Output of a DFT surrogate for possibly hypothetical materials:

We ran ML-r2SCAN+rVV10 on a CdTe(110)/PbS(111) stack (remark: this method failed a lab check) and found that its work of separation is 0.3 J/m².
We ran ML-r2SCAN+rVV10 on a GaAs(110)/BaPdS2(110) stack (remark: this method failed a lab check) and found that its work of separation is 0.4 J/m².